All values below are estimates from a machine-learned model of what the named method would give, not calculations or measurements. Some random noise has been added.

Within the ML-predicted r2SCAN meta-GGA approximation, the segregation energy (final minus initial energy as the dopant leaves the semiconductor interior for the best interface site) for interstitial Zr at the buried interface of Ta3Sn (relaxed from COD 4123983)-covered Si(110) (remark: an idealized interface) takes the value -2.5 eV.
Modelling a defect pair of a Cl interstitial defect and O incorporated on the F sublattice in fluorite CaF2 with ML-predicted HSE06 hybrid DFT, one finds that the association energy for neutral pair from neutral constituents (positive means attraction) is about 1.90 eV.
For the binding energy (positive if they attract) (between neutral defects) for the O–Ti complex (Oᵢ–Ti_Ge) in diamond-cubic germanium, the ML-predicted HSE06 hybrid DFT value is 1.90 eV.
If you need the segregation energy (final minus initial energy as the dopant leaves the semiconductor interior for the best interface site) for the Ta5Si3/Ge(001) interface with an interstitial H atom (remark: an idealized interface), ML-predicted r2SCAN meta-GGA gives -2.0 eV.
The binding energy (positive if they attract) (between neutral defects) obtained with ML-predicted HSE06 hybrid DFT for F_i–Nb_i in α-germanium is 1.0 eV.
Applied to Ag(111) on tetragonal zirconia-structured HfO2(101) with C at 11.1 atoms per nm² trapped beneath the film (remark: this method failed a lab check: a work of adhesion's change between two substrates), ML-predicted r2SCAN+rVV10 gives the relaxed work of adhesion as 0.64 J/m².
In the ML-predicted r2SCAN+rVV10 description of C-ended WC(0001) covered first with F at an areal density of 9.8 nm^-2 and then with Zn(0001) (remark: this method has passed no lab check, and failed one on pairs that react), the film-substrate work of separation (including relaxation, with the impurity remaining on the surface where it is more stable) is 2.6 J/m².
With ML-predicted r2SCAN meta-GGA, the separation energy per unit area (after relaxation, impurity kept on the side that minimizes the energy) for a layer of NiAl(110) on a substrate of ThO2(111) with 0.44 ML of Si sandwiched between them (remark: not checked against measurements) is 0.68 J/m².
